Machine-learning estimates, not calculations

AlGaAs2(100) [zincblende (110)]/P2O5(100) by estimated r²SCAN+rVV10 -> work of separation 0.35 J/m2